Learned estimates of DFT results for real and hypothetical materials (not simulated directly).

With ML-r2SCAN, we obtain for monoclinic Bi1 O3 Sn1 in P21/m, #11 a 44 component of the elastic stiffness tensor in Voigt notation of 43.3 GPa.

Calculations on monoclinic C2 Ge1 La6 Te3 in C2/m, #12 with ML-r2SCAN yield a 44 component of the elastic stiffness tensor in Voigt notation of 42.7 GPa.

Calculations on rhombohedral Ca3 La1 Zn8 in R3m, #160 with ML-r2SCAN yield a 44 component of the elastic stiffness tensor in Voigt notation of 30.2 GPa.

Calculations on monoclinic C12H10P2Ga5Pb in Cc, #9 with ML-r2SCAN+rVV10 yield a 44 component of the elastic stiffness tensor in Voigt notation of 14.2 GPa.